Estimated by a model fitted to DFT

GaInO4Zn (space group P2/m, No. 10), nitrogen–iron defect pair (N_{i}–Fe_{Zn}), ordered arrangement of the alloy atoms; ML-HSE06 hybrid DFT (remark: shallow levels aren't counted); charge-state transition level (0/1-) referenced to the VBM 2.66 eV
wurtzite GaN, iodine–beryllium defect pair (I_{N}–Be_{Ga}); ML-estimated HSE06 hybrid DFT; binding energy of the complex (> 0 is attractive) for Fermi energy at the conduction band edge 1.7 eV
N2OSi2 (space group Cmc21, No. 36), oxygen–arsenic defect pair (O_{N}–As_{N}); estimated HSE06 hybrid DFT; binding energy of the complex (> 0 is attractive) for (As_{N}-O_{N})^{••} from As_{N}^{•} + O_{N}^{•} -0.4 eV
bulk 2H-Se2W (space group P63/mmc, No. 194), hydrogen hopping between interstitial positions, q = -1; ML-predicted r2SCAN meta-GGA; migration barrier 0.97 eV
zinc-blende AlAs (space group F-43m, No. 216), zirconium hopping between interstitial positions, q = +4; ML-estimated r2SCAN meta-GGA; migration barrier 2.24 eV
wurtzite AlN (space group P63mc, No. 186), nitrogen–manganese defect pair (N_{i}–Mn_{Al}); ML-estimated HSE06 hybrid DFT; binding energy of the complex (> 0 is attractive) for (Mn_{Al}-N_{i})^{×} from Mn_{Al}^{×} + N_{i}^{×} 1.7 eV
HfO4Zr (space group Pc, No. 7), tungsten–aluminum defect pair (W_{Zr}–Al_{Hf}), ordered arrangement of the alloy atoms; estimated HSE06 hybrid DFT (remark: shallow levels aren't counted); charge-state transition level (4-/5-) referenced to the VBM 5.45 eV
sapphire (Al2O3), zinc–iron defect pair (Zn_{Al}–Fe_{Al}); ML-HSE06 hybrid DFT; binding energy of the complex (> 0 is attractive) for (Fe_{Al}-Zn_{Al})′ from Fe_{Al}^{×} + Zn_{Al}′ 0.13 eV
monoclinic HfO2 (space group P21/c, No. 14), rhenium–vacancy pair moving on the hafnium sublattice, q = -1; ML-r2SCAN meta-GGA; migration barrier 3.43 eV
bixbyite In2O3 (space group Ia-3), Si on In's site next to Sr on In's site; surrogate HSE06 hybrid DFT; binding energy of the complex (> 0 is attractive) for Fermi energy at the conduction band edge 0.79 eV
zinc-blende GaAs (space group F-43m), Br on As's site next to N on As's site; estimated HSE06 hybrid DFT; binding energy of the complex (> 0 is attractive) for (Br_{As}-N_{As})^{••} from Br_{As}^{••} + N_{As}^{×} 0.11 eV
wurtzite OZn (space group P63mc, No. 186), sulfur hopping between interstitial positions, q = -2; ML-estimated HSE06 hybrid DFT; migration barrier 1.05 eV
cubic diamond (C), strontium–oxygen defect pair (Sr_{C}–O_{C}); surrogate HSE06 hybrid DFT (remark: shallow levels aren't counted); charge-state transition level (0/1-) referenced to the VBM 2.42 eV
zinc-blende GaSb (space group F-43m, No. 216), selenium hopping between interstitial positions, q = -2; ML-HSE06 hybrid DFT; migration barrier 1.12 eV
fluorite-type CaF2 (space group Fm-3m, No. 225), molybdenum hopping between interstitial positions, q = +3; ML-r2SCAN meta-GGA; migration barrier 2.73 eV
zinc-blende GeSi, vanadium-on-silicon substitution complexed with a magnesium-on-silicon substitution, ordered arrangement of the alloy atoms; ML-predicted HSE06 hybrid DFT (remark: shallow levels aren't counted); charge-state transition level (0/1-) referenced to the VBM 0.05 eV
4H-CSi (space group P63mc, No. 186), tellurium–silver defect pair (Te_{Si}–Ag_{Si}); ML-HSE06 hybrid DFT; binding energy of the complex (> 0 is attractive) for (Ag_{Si}-Te_{Si})′ from Ag_{Si}′′ + Te_{Si}^{•} 2.27 eV
Y2O3 (space group Ia-3), S migration by the vacancy mechanism, bixbyite, on O's site, paired with a vacancy of O, charge -2; estimated HSE06 hybrid DFT; migration barrier 3.22 eV
tetragonal SrTiO3 (space group I4/mcm), La on Sr's site next to Sn on Sr's site; ML-predicted HSE06 hybrid DFT (remark: shallow levels aren't counted); charge-state transition level (3+/1+) referenced to the VBM 2.6 eV
monoclinic Ga2O3, manganese–fluorine defect pair (Mn_{Ga}–F_{O}); ML-estimated HSE06 hybrid DFT; binding energy of the complex (> 0 is attractive) for (F_{O}-Mn_{Ga})^{••} from F_{O}^{•} + Mn_{Ga}^{•} -0.44 eV
rock-salt CTi (space group Fm-3m, No. 225), phosphorus–vacancy pair moving on the titanium sublattice; ML-predicted r2SCAN meta-GGA; migration barrier 4.8 eV
hafnon (HfO4Si), yttrium–gallium defect pair (Y_{Si}–Ga_{Hf}); ML-HSE06 hybrid DFT (remark: shallow levels aren't counted); charge-state transition level (1-/2-) referenced to the VBM 1.9 eV
diamond cubic Si (space group Fd-3m), Sb on Si's site next to interstitial vanadium (V, which isn't a vacancy); ML-estimated HSE06 hybrid DFT; binding energy of the complex (> 0 is attractive) for Fermi energy at the valence band edge -0.63 eV
beta-N4Si3 (space group P63/m, No. 176), niobium–carbon defect pair (Nb_{Si}–C_{N}); ML-HSE06 hybrid DFT; binding energy of the complex (> 0 is attractive) for (C_{N}-Nb_{Si})′′ from C_{N}′ + Nb_{Si}′ -0.68 eV